Estimates, from a fitted model

Table. ML-estimated S-wave velocity [km/s].
Co$_{0.01}$LuNi$_{0.99}$Sb | 2.57
Ge0.97Bi0.03Te (R3m) | 1.85
SrNiSb | 2.20
Er$_2$K$_7$BrCl$_{12}$ | 1.89
Ni0.8Mn2.2Ge0.75Sb0.25 | 2.84
As$_{0.04}$Bi$_{0.96}$F$_5$ | 1.69
Ti2AlC0.2N0.8 (P63/mmc) | 5.3
Mn$_2$PdO$_4$ | 2.99
Ca3.9Gd0.1Bi3 | 1.82
SMoFe | 3.31
HfNi$_{0.9}$Rh$_{0.1}$Te | 2.09
Nd5SiSe5 | 2.41
Ag$_2$Se$_{0.91}$S$_{0.09}$ | 1.19
NF$_3$ (P2$_1$2$_1$2$_1$) | 1.25
Ca3.5Dy0.5Bi3 | 1.95
MgGeAsP | 2.83
Ta2Zn3SiO10 | 2.87
HfN$_2$ | 4.01
AgBiSe$_{1.7}$S$_{0.3}$ | 1.50
Ce$_2$Zn$_3$Cu$_9$As$_7$ | 2.28
SrMg(SiO$_3$)$_2$ | 4.21
Er0.9Gd0.1 | 1.79
ZrTaFe | 2.33
MnSi$_2$ | 4.84
SiNi$_2$H$_2$O$_5$ (Imm2) | 3.62
Co$_3$S | 2.87
AgCdInS$_3$ | 1.77
Li6Sb4Sr3 | 2.61
AgSe$_{0.2}$S$_{1.8}$ | 1.59
Ba$_{0.92}$Ni$_4$Sb$_{3.24}$Sn$_{8.76}$ | 2.30
SiRuAu | 2.42
RbLiSeO$_4$ | 2.04